{"compound": "SrAg₃Au₈ intermetallic", "space_group": "R3m", "method": "ML-hybrid DFT (HSE06)", "predicted band gap [eV]": 0.00}